Machine-learning estimates, not calculations

ML-predicted r2SCAN+rVV10 gives P-4m2 InGaSb2(001) [zincblende (100)] on P63/mmc SrCuAs(10-10) a W_sep of 1 J/m^2. ML-predicted r2SCAN+rVV10 predicts that the BaNiF₆ (11-20) [R-3m]/Bi₂Se₃ (0001) [R-3m] interface has a W_sep of 0.2 J/m^2. ML-predicted r2SCAN+rVV10 predicts that the HgIn (01-12) [R-3m]/V₅Si₃ (100) [I4/mcm] interface has a W_sep of 2.6 J/m^2. ML-predicted r2SCAN+rVV10 predicts that the CoAl (110)/K-ended KMgF₃ (001) interface (remark: this method failed a lab check: a work of adhesion's change between two substrates) has a W_sep of 0.3 J/m^2. ML-predicted r2SCAN+rVV10 gives the MgB₂ (10-10) [P6/mmm]/W₂C (010) [Pbcn] interface a W_sep of 4.8 J/m^2. ML-predicted r2SCAN+rVV10 gives the InGaO₃ (10-12) [P6₃/mmc]/Si (111) [Fd-3m] interface a W_sep of 2.4 J/m^2. ML-predicted r2SCAN+rVV10 gives the RuO₂ (110) [P4₂/mnm]/KI (110) [Fm-3m] interface (remark: this method failed a lab check: work of separation) a W_sep of 0.6 J/m^2. ML-predicted r2SCAN+rVV10 gives the PdCu₃ (110) [Pm-3m]/CdS (110) [F-43m] interface (remark: this method failed a lab check: work of separation) a W_sep of 1.5 J/m^2. ML-predicted r2SCAN+rVV10 gives the KBr (100) [Fm-3m]/BaZrO₃ (110) [Pm-3m] interface a W_sep of 0.4 J/m^2. ML-predicted r2SCAN+rVV10 gives the In (110) [I4/mmm]/BaTe (100) [Fm-3m] interface (remark: this method failed a lab check: work of separation) a W_sep of 0.5 J/m^2. ML-predicted r2SCAN+rVV10 predicts that P-6m2 TaN(11-20) on Fm-3m NdSe(100) has a W_sep of 2.3 J/m^2. ML-predicted r2SCAN+rVV10 gives the Pd₂Ge (10-10) [P-62m]/V (100) [Im-3m] interface a W_sep of 4.1 J/m^2. ML-predicted r2SCAN+rVV10 gives Pm-3m LiTl(100) on Fm-3m HfN(100) a W_sep of 1.3 J/m^2. ML-predicted r2SCAN+rVV10 predicts that P4/mmm TiAlN2(001) [rock salt (100)] on Pnma Ba3GeO(010) (remark: this method failed a lab check: work of separation) has a W_sep of 0.8 J/m^2. ML-predicted r2SCAN+rVV10 predicts that the SrAg₅ (0001) [P6/mmm]/Na (110) [Im-3m] interface has a W_sep of 1.1 J/m^2. ML-predicted r2SCAN+rVV10 gives Pm-3n Nb3Pt(100) on Pna21 CdP2(100) (remark: this method failed a lab check: work of separation) a W_sep of 2.8 J/m^2.